Machine-learning estimates for real and hypothetical materials (not simulated directly):

At the ML-DFT-r2SCAN level, NbTc/amorphous HfO2 (remark: a learned potential made the glass) shows a unrelaxed work of separation of 2.90 J/m².